Learned estimates of DFT results for possibly hypothetical materials.

We ran ML-r2SCAN with HSE06 band edges on V3Ir on c-BN(001) (remark: this method failed a lab check) and found that its n-type Schottky barrier is 3.37 eV.
When a HfSn/Ge(110) Schottky contact is calculated with ML-r2SCAN with HSE06 band edges (remark: this method failed a lab check), the n-type Schottky barrier is 0.49 eV.
When a Nb6C5/Ge(110) Schottky contact is calculated with ML-r2SCAN with HSE06 band edges (remark: this method failed a lab check), the n-type Schottky barrier is 0.48 eV.
When a Pt3In/GaAs(110) Schottky contact is calculated with ML-r2SCAN with HSE06 band edges (remark: this method failed a lab check), the n-type Schottky barrier is 0.71 eV.
We ran ML-r2SCAN with HSE06 band edges on a Ni2In/F-terminated diamond(111) Schottky contact (remark: this method failed a lab check) and found that its n-type Schottky barrier is 0.74 eV.
When CoSi2 on ZnO(0001) is calculated with ML-r2SCAN with HSE06 band edges (remark: this method failed a lab check), the n-type Schottky barrier is -0.80 eV.
We ran ML-r2SCAN with HSE06 band edges on NbH2 on 6H-SiC(000-1) (remark: this method failed a lab check) and found that its n-type Schottky barrier is 0.99 eV.
When a RuGa/AlSb(001) Schottky contact is calculated with ML-r2SCAN with HSE06 band edges (remark: this method failed a lab check), the n-type Schottky barrier is 1.08 eV.
When a FeB4/Si(111) Schottky contact is calculated with ML-r2SCAN with HSE06 band edges (remark: this method failed a lab check), the n-type Schottky barrier is 0.52 eV.
When a MgEr/AlN(000-1) Schottky contact is calculated with ML-r2SCAN with HSE06 band edges (remark: this method failed a lab check; 4f levels left out), the n-type Schottky barrier is 1.74 eV.
We ran ML-r2SCAN with HSE06 band edges on a Rh2Si/AlGaN2(10-10) Schottky contact (remark: this method failed a lab check) and found that its n-type Schottky barrier is 1.99 eV.
We ran ML-r2SCAN with HSE06 band edges on a NiSb2/3C-SiC(001) Schottky contact (remark: this method failed a lab check) and found that its n-type Schottky barrier is 0.63 eV.
We ran ML-r2SCAN with HSE06 band edges on a Ca5Ag3/β-Ga2O3(010) Schottky contact (remark: this method failed a lab check) and found that its n-type Schottky barrier is 0.21 eV.
When a ScZn/GaSb(110) Schottky contact is calculated with ML-r2SCAN with HSE06 band edges (remark: this method failed a lab check), the n-type Schottky barrier is 0.21 eV.
When a Sm/ZnO(0001) Schottky contact is calculated with ML-r2SCAN with HSE06 band edges (remark: this method failed a lab check; 4f levels left out), the n-type Schottky barrier is 0.01 eV.
When a LaB6/diamond(001) Schottky contact is calculated with ML-r2SCAN with HSE06 band edges (remark: this method failed a lab check), the n-type Schottky barrier is 4.50 eV.
We ran ML-r2SCAN with HSE06 band edges on an Ag3In/6H-SiC(0001) Schottky contact (remark: this method failed a lab check) and found that its n-type Schottky barrier is 1.20 eV.
We ran ML-r2SCAN with HSE06 band edges on a TaPt3/GaAs(110) Schottky contact (remark: this method failed a lab check) and found that its n-type Schottky barrier is 0.58 eV.
When a Zn/GaN(10-10) Schottky contact is calculated with ML-r2SCAN with HSE06 band edges (remark: this method failed a lab check), the n-type Schottky barrier is 1.08 eV.
We ran ML-r2SCAN with HSE06 band edges on a MoB/GaN(000-1) Schottky contact (remark: this method failed a lab check) and found that its n-type Schottky barrier is 0.36 eV.
When a Ca2In/Si(111) Schottky contact, with Ga segregation is calculated with ML-r2SCAN with HSE06 band edges (remark: this method failed a lab check), the n-type Schottky barrier is 0.59 eV.
We ran ML-r2SCAN with HSE06 band edges on a ScCo/β-Ga2O3(100) Schottky contact (remark: this method failed a lab check) and found that its n-type Schottky barrier is -0.01 eV.
We ran ML-r2SCAN with HSE06 band edges on a ScNiGa2/ZnO(0001) Schottky contact (remark: this method failed a lab check) and found that its n-type Schottky barrier is -0.84 eV.
We ran ML-r2SCAN with HSE06 band edges on a CaGe/c-BN(110) Schottky contact (remark: this method failed a lab check) and found that its n-type Schottky barrier is 1.69 eV.
When HfGa2 on AlN(10-10) is calculated with ML-r2SCAN with HSE06 band edges (remark: this method failed a lab check), the n-type Schottky barrier is 2.40 eV.
We ran ML-r2SCAN with HSE06 band edges on a V2B3/H-terminated diamond(111) Schottky contact (remark: this method failed a lab check) and found that its n-type Schottky barrier is 4.69 eV.
When a ZrB12/Si(110) Schottky contact, with S segregation is calculated with ML-r2SCAN with HSE06 band edges (remark: this method failed a lab check), the n-type Schottky barrier is 0.28 eV.
We ran ML-r2SCAN with HSE06 band edges on a TiP/AlGaN2(000-1) Schottky contact (remark: this method failed a lab check) and found that its n-type Schottky barrier is 1.23 eV.
When a Ti2In5/Ga2AsP(110) Schottky contact is calculated with ML-r2SCAN with HSE06 band edges (remark: this method failed a lab check), the n-type Schottky barrier is 1.05 eV.
When a ScSn2/6H-SiC(0001) Schottky contact is calculated with ML-r2SCAN with HSE06 band edges (remark: this method failed a lab check), the n-type Schottky barrier is 1.00 eV.
When HfIr3 on Si(001), with segregated Au is calculated with ML-r2SCAN with HSE06 band edges (remark: this method failed a lab check), the n-type Schottky barrier is 0.54 eV.
We ran ML-r2SCAN with HSE06 band edges on Er on β-Ga2O3(010) (remark: this method failed a lab check; 4f levels left out) and found that its n-type Schottky barrier is 0.08 eV.